At the ML-r2SCAN with HSE06's shift level, a-Hf0.49Al0.29Si0.12La0.1Ox (remark: a learned potential made the glass; this method failed a lab check) shows an estimated Tauc gap of 5.82 eV.

At the ML model of a learned potential level, amorphous Ge30As19Se51 shows a density of 4.36 g/cm³.

According to ML-r²SCAN, Al3Cr5Ga8Ir [P3m1] has a shear modulus of 57 GPa.

According to ML-r2SCAN with HSE06 band edges, the point defect Cl_O in tetragonal yttrium phosphate [#141] (in the growth regime where the defect forms most readily) (remark: further charges may be stable) has a formation energy with Fermi level in mid gap of 3.02 eV.

According to ML-r²SCAN, tetragonal TiCu2Na2S4 [#121] has an electronic permittivity of 5.45.

According to ML-r²SCAN, the (201) surface of NaPbPd6O8 [Pm-3] has a work function of 4.80 eV.

At the ML-r2SCAN+rVV10 level, a-Sn0.44Zn0.39Si0.17Ox (remark: a learned potential made the glass) shows a Young's modulus of 105 GPa.

At the ML-r²SCAN level, Ce6SiSn2Ge3 [P-4] shows a plasma frequency of 1.01 eV.

According to ML-r2SCAN+rVV10, GaP(100) covered by Bi2Sn2O7(110) (remark: this method failed a lab check) has a work of separation of 0.98 J/m².

According to ML-r2SCAN+rVV10, Hg4SeS3 [Pmn21] has a bulk modulus of 57 GPa.

According to ML-r2SCAN+U+rVV10, monoclinic TlScO2 [#15] has an estimated band gap of 1.56 eV.

At the ML-r²SCAN level, orthorhombic Rh2VPa [#63] shows an estimated band gap of 0.00 eV.

At the ML-r²SCAN level, orthorhombic TcTh(131) surface [#63] shows a work function of 3.17 eV.

At the ML model of a dielectric-dependent hybrid with spin–orbit coupling level, β-Al0.5In0.25Ga1.25O3/β-AlGaO3 on β-Al1.25Ga0.75O3(−201) (remark: this method failed a lab check) shows an electron barrier from the first layer into the second of 0.70 eV.

At the ML-r2SCAN+rVV10 with HSE06 band edges level, Mg on Na's site in NaLiPbBr4 [Imma] (remark: further charges may be stable) shows a transition level above valence band (+1/0) of 3.19 eV.

According to ML-HSE06 with spin–orbit coupling, the AlAs0.6875Sb0.3125/MgSe interface, (110) orientation, at the in-plane lattice constant of ZnSe0.8125Te0.1875 (remark: this method failed a lab check) has an electron barrier from the first layer into the second of 0.11 eV.

At the ML-r²SCAN level, Sr12Si8Ge7As [P-6] shows an estimated band gap of 0.00 eV.

At the ML-r²SCAN level, orthorhombic CoSi2N3 [#36] shows a static permittivity of 11.3.

At the ML-r²SCAN level, cubic Ir7Mg4Ge6 [#229] shows a shear modulus of 87 GPa.

According to ML-r²SCAN, cadmium in platinum at 400 K has a free energy of segregation to grain boundaries of -0.23 eV.

According to ML-HSE06 with spin–orbit coupling, In0.5Ga0.5P/In0.625Al0.375As0.4375P0.5625 on GaAs(001) (remark: this method failed a lab check) has an electron barrier from the first layer into the second of 0.01 eV.

At the ML model of the study of adsorption in HSE06+D4 (starting from r2SCAN's structures) level, trigonal lanthanum orthotellurate(03-32) surface [#150] shows an adsorption energy of OH by HSE06+D4 of 0.67 eV.

At the ML-optB86b-vdW level, monoclinic AlScZnBeS5 [#6] shows an estimated band gap of 1.25 eV.

At the ML-r2SCAN+rVV10 level, In0.42Ge0.34Zn0.24 amorphous alloy (remark: a learned potential made the glass) shows a Young's modulus of 52.0 GPa.